Machine-learning estimates, not calculations

{"formula": "zinc-blende BAs", "case": "tin–vacancy defect pair (Sn_B–v_B)", "xc": "ML-predicted DFT-HSE06", "binding energy for Sn_B^+ + v_B^- -> (Sn_B-v_B)^0 (isolated defects minus complex) [eV]": 1.24}
{"formula": "cubic GaP", "case": "beryllium–carbon defect pair (Be_Ga–C_i)", "xc": "ML-predicted DFT-HSE06", "binding energy for Be_Ga^- + C_i^0 -> (Be_Ga-C_i)^- (isolated defects minus complex) [eV]": 0.76}
{"formula": "wurtzite AlN", "case": "chlorine–hydrogen defect pair (Cl_i–H_i)", "xc": "ML-estimated DFT-HSE06", "binding energy for Cl_i^- + H_i^- -> (Cl_i-H_i)^2- (isolated defects minus complex) [eV]": -0.03}
{"formula": "zinc-blende SiGe", "case": "phosphorus–silicon defect pair (P_Ge–Si_i), atomically ordered alloy", "xc": "ML-estimated DFT-HSE06", "binding energy for E_F = E_v + E_g/2 (isolated defects minus complex) [eV]": 0.54}
{"formula": "2H-MoS2", "sg": "P63/mmc", "case": "Ag on Mo's site next to Mg on Mo's site", "xc": "estimated DFT-HSE06", "binding energy for neutral pair from neutral constituents (isolated defects minus complex) [eV]": 1.15}
{"formula": "wurtzite ZnO", "sg": "P63mc", "case": "gallium–lithium defect pair (Ga_O–Li_i)", "xc": "surrogate DFT-HSE06", "binding energy for neutral pair from neutral constituents (isolated defects minus complex) [eV]": 2.37}
{"formula": "InGaZnO4", "sg": "P2/m", "case": "beryllium–scandium defect pair (Be_In–Sc_Zn), atomically ordered alloy", "xc": "ML-predicted DFT-HSE06", "binding energy for Be_In^- + Sc_Zn^+ -> (Be_In-Sc_Zn)^0 (isolated defects minus complex) [eV]": 0.52}
{"formula": "bixbyite In2O3", "case": "gallium–copper defect pair (Ga_In–Cu_i)", "xc": "ML-DFT-HSE06", "binding energy for neutral pair from neutral constituents (isolated defects minus complex) [eV]": 0.39}
{"formula": "cubic ZnTe", "case": "aluminum–manganese defect pair (Al_Zn–Mn_i)", "xc": "surrogate DFT-HSE06", "binding energy for p-type limit, E_F = E_v (isolated defects minus complex) [eV]": -0.5}
{"formula": "beta-Si3N4", "sg": "P63/m", "case": "Se on N's site next to Sn on Si's site", "xc": "surrogate DFT-HSE06", "binding energy for Se_N^+ + Sn_Si^0 -> (Se_N-Sn_Si)^+ (isolated defects minus complex) [eV]": -0.12}
{"formula": "monoclinic HfO2", "case": "beryllium–lanthanum defect pair (Be_Hf–La_Hf)", "xc": "estimated DFT-HSE06", "binding energy for Be_Hf^0 + La_Hf^0 -> (Be_Hf-La_Hf)^0 (isolated defects minus complex) [eV]": 1.95}
{"formula": "rhombohedral LaAlO3", "sg": "R-3c", "case": "Ge on Al's site next to Ti on Al's site", "xc": "ML-estimated DFT-HSE06", "binding energy for n-type limit, E_F = E_c (isolated defects minus complex) [eV]": 0.12}
{"formula": "Cu2O", "sg": "Pn-3m", "case": "magnesium–manganese defect pair (Mg_Cu–Mn_Cu)", "xc": "estimated DFT-HSE06", "binding energy for neutral pair from neutral constituents (isolated defects minus complex) [eV]": 0.48}
{"formula": "MgO", "sg": "Fm-3m", "case": "chlorine–hafnium defect pair (Cl_O–Hf_Mg)", "xc": "ML-estimated DFT-HSE06", "binding energy for p-type limit, E_F = E_v (isolated defects minus complex) [eV]": -1.08}
{"formula": "quartz (SiO2)", "sg": "P3221", "case": "sodium–copper defect pair (Na_Si–Cu_i)", "xc": "ML-estimated DFT-HSE06", "binding energy for neutral pair from neutral constituents (isolated defects minus complex) [eV]": 7.68}
{"formula": "alpha-Al2O3", "case": "calcium–tellurium defect pair (Ca_Al–Te_O)", "xc": "ML-predicted DFT-HSE06", "binding energy for Ca_Al^+ + Te_O^4+ -> (Ca_Al-Te_O)^5+ (isolated defects minus complex) [eV]": 2.89}
{"formula": "rutile GeO2", "case": "lanthanum–phosphorus defect pair (La_Ge–P_O)", "xc": "surrogate DFT-HSE06", "binding energy for La_Ge^- + P_O^- -> (La_Ge-P_O)^2- (isolated defects minus complex) [eV]": -0.59}
{"formula": "wurtzite GaN", "case": "germanium–carbon defect pair (Ge_Ga–C_i)", "xc": "ML-DFT-HSE06", "binding energy for p-type limit, E_F = E_v (isolated defects minus complex) [eV]": -1.12}
{"formula": "diamond-cubic Ge", "case": "fluorine–iron defect pair (F_i–Fe_i)", "xc": "estimated DFT-HSE06", "binding energy for F_i^- + Fe_i^+ -> (F_i-Fe_i)^0 (isolated defects minus complex) [eV]": 0.59}
{"formula": "diamond cubic Si", "sg": "Fd-3m", "case": "As on Si's site next to interstitial Fe", "xc": "ML-predicted DFT-HSE06", "binding energy for As_Si^+ + Fe_i^+ -> (As_Si-Fe_i)^2+ (isolated defects minus complex) [eV]": -0.45}
{"formula": "β-Ga2O3", "case": "molybdenum–lithium defect pair (Mo_Ga–Li_i)", "xc": "surrogate DFT-HSE06", "binding energy for Fermi level at the host's own trapped hole's level (isolated defects minus complex) [eV]": -1.01}
{"formula": "zinc-blende ZnS", "sg": "F-43m", "case": "carbon–chlorine defect pair (C_S–Cl_S)", "xc": "estimated DFT-HSE06", "binding energy for neutral pair from neutral constituents (isolated defects minus complex) [eV]": 2.85}
{"formula": "monoclinic ZrO2", "sg": "P21/c", "case": "N on O's site next to a vacancy of Zr", "xc": "surrogate DFT-HSE06", "binding energy for N_O^+ + v_Zr^- -> (N_O-v_Zr)^0 (isolated defects minus complex) [eV]": 4.45}
{"formula": "4H-SiC", "case": "indium–nitrogen defect pair (In_Si–N_C)", "xc": "ML-DFT-HSE06", "binding energy for neutral pair from neutral constituents (isolated defects minus complex) [eV]": 3.93}